Machine-learning estimates, not calculations

{"formula": "I-42d AgInSe2(110) on Fm-3m Li2Se(110)", "xc": "ML-estimated r2SCAN+rVV10", "work of separation [J/m²]": 0.89}
{"formula": "Au(001) deposited on Si-terminated RuSi(111) (caesium chloride type)", "xc": "ML-estimated r2SCAN+rVV10", "remark": "this method has passed no lab check, and failed one on pairs that react", "work of separation [J/m²]": 2.76}
{"formula": "Pmmm KAuO2(010) on P-4m2 InGaP2(100) [zincblende (110)]", "xc": "ML-estimated r2SCAN+rVV10", "work of separation [J/m²]": 0.26}
{"formula": "P4/mmm MnIr(112) on P42/mnm SnO2(100)", "xc": "ML-estimated r2SCAN+rVV10", "remark": "this method failed a lab check: work of separation", "work of separation [J/m²]": 2.03}
{"formula": "Cd(10-10)/CrN(100)", "xc": "ML-estimated r2SCAN+rVV10", "remark": "this method failed a lab check: work of separation", "work of separation [J/m²]": 0.99}
{"formula": "Th(100)/monoclinic HfO2(10-1)", "xc": "ML-estimated r2SCAN+rVV10", "remark": "this method failed a lab check: work of separation", "work of separation [J/m²]": 1.59}
{"formula": "TmAu(100)/Ba2ZnN2(101)", "xc": "ML-estimated r2SCAN+rVV10", "remark": "this method failed a lab check: work of separation", "work of separation [J/m²]": 1.3}
{"formula": "NbC(100)/BaH2(001)", "xc": "ML-estimated r2SCAN+rVV10", "remark": "this method failed a lab check: work of separation", "work of separation [J/m²]": 0.71}
{"formula": "P63/mmc Zr(0001) on C2/m CoGe(100)", "xc": "ML-estimated r2SCAN+rVV10", "work of separation [J/m²]": 4.34}
{"formula": "YPd3(111)/SiO2(101) (P4_12_12)", "xc": "ML-estimated r2SCAN+rVV10", "remark": "this method failed a lab check: work of separation", "work of separation [J/m²]": 2.55}
{"formula": "ZnTe(110)/Ba2BiSbO6(11-20)", "xc": "ML-estimated r2SCAN+rVV10", "work of separation [J/m²]": 0.59}
{"formula": "I4/mcm Zr2Si(101) on P-6m2 MoP(10-11)", "xc": "ML-estimated r2SCAN+rVV10", "work of separation [J/m²]": 3.96}